Estimates, from a fitted model

# ML-estimated second-order elastic constant C44 [gigapascals]; ML-estimated bulk modulus B [gigapascals]; ML-estimated Young's modulus [GPa]; ML-estimated shear modulus G [GPa]; ML-estimated thermal conductivity [W/(m K)]
SrZnBr4 8 22.4 25.7 9.8 0.66
Ga₂₁MoPt₉ 48 137 137 49.8 18
Im3̄m Ta₀.₉₄W₀.₀₆ 90 203 197 75 45
NaNb₀.₉₂Ta₀.₀₈O₃ 46 116 139 54 2.3
Sb₇Rh₃ 60 120 156 62 6.9
LuAg₂ 44 87 102 37.4 75
MoMnPt 120 210 257 99 20
In₃AsP₂ 39 65 81 32.5 18
K2Ca2CuF8 21 52 69 26.5 2.0
Pm3̄m HoMn 34 57 77 31.1 10
RhAu 90 207 158 58 58
V0.458Al0.458B2 180 223 439 190 27
HoAl5.82P0.08 47 81 116 46.3 32
Mn₀.₅₈Cu₀.₄₂Pt₃ 100 231 222 83 36
Zn₂Si 53 77 125 51 9
Cs₂SBr₆ 8 13.5 17.8 7.0 0.56
NbB₁₂ 270 241 471 202 49
Pt₀.₄₂Rh₀.₅₈ 140 273 298 117 90
Ti0.43V0.57 40 132 88 33.7 13
Fe₀.₃Mn₀.₇ 120 124 193 76 11
Ba2SrTeSe6 17 33.2 44.0 17.3 0.64